Properties predicted by machine learning for real and hypothetical materials

Calculations on amorphous Lu48Ta35Zr10Co7 oxide with ML-r2SCAN+rVV10 (remark: a learned potential made the glass) yield a modulus of elasticity of 113 GPa.

Calculations on Fe–Lu–B metallic glass (55 at.% Fe, 8 at.% Lu and 37 at.% B) with ML-DFT (r2SCAN) (remark: a learned potential made the glass; the modulus is about 15% above a fully relaxed glass's) yield a modulus of elasticity of 186 GPa.

With ML-r2SCAN+rVV10, we obtain for amorphous Si59Te41 oxide (remark: a learned potential made the glass) a modulus of elasticity of 54 GPa.

With ML-r2SCAN+rVV10, we obtain for a-Si–Te–Se (33 at.% Si, 32 at.% Te and 35 at.% Se) (remark: a learned potential made the glass) a modulus of elasticity of 14.4 GPa.

Calculations on amorphous silicon titanium oxide (Si₀.₇₆Ti₀.₂₄O₂) with ML-r2SCAN+rVV10 (remark: a learned potential made the glass) yield a modulus of elasticity of 63 GPa.

Calculations on amorphous As14In5Te81 with ML-r2SCAN+rVV10 (remark: a learned potential made the glass) yield a modulus of elasticity of 19.6 GPa.

With ML-r2SCAN+rVV10, we obtain for a-Si–As–Te–Se (20 at.% Si, 8 at.% As, 8 at.% Te and 64 at.% Se) (remark: a learned potential made the glass) a modulus of elasticity of 12.5 GPa.

With ML-DFT (r2SCAN), we obtain for amorphous Zr47Co33Mo7Y13 (remark: a learned potential made the glass; the modulus is about 15% above a fully relaxed glass's) a modulus of elasticity of 71 GPa.

With ML-r2SCAN+rVV10, we obtain for amorphous Al75Co25 oxynitride with 10% N (remark: a learned potential made the glass) a modulus of elasticity of 154 GPa.

With ML-r2SCAN+rVV10, we obtain for amorphous As47B30Ba13Al10 oxide (remark: a learned potential made the glass) a modulus of elasticity of 43.6 GPa.

Calculations on amorphous Si89O11 at 2.140 g/cm³ with ML-r2SCAN+rVV10 (remark: a learned potential made the glass) yield a modulus of elasticity of 100 GPa.

With ML-r2SCAN+rVV10, we obtain for a-In–Sb–Te (19 at.% In, 42 at.% Sb and 39 at.% Te) (remark: a learned potential made the glass) a modulus of elasticity of 27.9 GPa.

With ML-r2SCAN+rVV10, we obtain for amorphous Sn65Al26In9 oxide (remark: a learned potential made the glass) a modulus of elasticity of 138 GPa.

With ML-r2SCAN+rVV10, we obtain for a-Si-Al-O-N (cation ratio Si:Al = 61:39, N/(N+O) = 0.1) (remark: a learned potential made the glass) a modulus of elasticity of 103 GPa.

Calculations on Fe–Co–Ni–B metallic glass (59 at.% Fe, 19 at.% Co, 9 at.% Ni and 13 at.% B) with ML-DFT (r2SCAN) (remark: a learned potential made the glass; the modulus is about 15% above a fully relaxed glass's) yield a modulus of elasticity of 158 GPa.

Calculations on amorphous Fe79P21 oxide with ML-r2SCAN+rVV10 (remark: a learned potential made the glass) yield a modulus of elasticity of 78 GPa.

Calculations on a-AlTiTaZrOx (Al:Ti:Ta:Zr = 62:20:10:8) with ML-r2SCAN+rVV10 (remark: a learned potential made the glass) yield a modulus of elasticity of 144 GPa.

Calculations on Au–Ni–Ca metallic glass (45 at.% Au, 43 at.% Ni and 12 at.% Ca) with ML-DFT (r2SCAN) (remark: a learned potential made the glass; the modulus is about 15% above a fully relaxed glass's) yield a modulus of elasticity of 69 GPa.

With ML-r2SCAN+rVV10, we obtain for amorphous La78Al22 oxynitride with 26% N (remark: a learned potential made the glass) a modulus of elasticity of 80 GPa.

With ML-r2SCAN+rVV10, we obtain for a-MgBiOx (Mg:Bi = 59:41) (remark: a learned potential made the glass) a modulus of elasticity of 73 GPa.

With ML-r2SCAN+rVV10, we obtain for a-SiN (atomic ratio Si:N = 53:47, 2.385 g/cm3) (remark: a learned potential made the glass) a modulus of elasticity of 162 GPa.

Calculations on W–Fe–P metallic glass (47 at.% W, 30 at.% Fe and 23 at.% P) with ML-DFT (r2SCAN) (remark: a learned potential made the glass; the modulus is about 15% above a fully relaxed glass's) yield a modulus of elasticity of 188 GPa.

Calculations on a-SiBPOx (Si:B:P = 52:26:22) with ML-r2SCAN+rVV10 (remark: a learned potential made the glass) yield a modulus of elasticity of 50.7 GPa.

Calculations on a-Si-Ca-O-N (cation ratio Si:Ca = 65:35, N/(N+O) = 0.48) with ML-r2SCAN+rVV10 (remark: a learned potential made the glass) yield a modulus of elasticity of 116 GPa.